Estimates from a network trained on simulations for materials that may not exist:

Compound & Space group & Method & G [GPa] \\
\hline
BeSiB2 & No. 141 & ML-r²SCAN & 143 \\